# Output of a DFT surrogate

With ML-r2SCAN meta-GGA, we obtain for an YSe/Si (100) Schottky contact, with Er segregated at the interface an interface energy per unit area of 0.17 J/m^2.